Output of a DFT surrogate for materials that may not exist.

| formula | functional | remark | density [g/cm^3] |
|---|---|---|---|
| amorphous Zr60B32Lu8 | ML-DFT (r2SCAN) | a learned potential made the glass | 6.7 |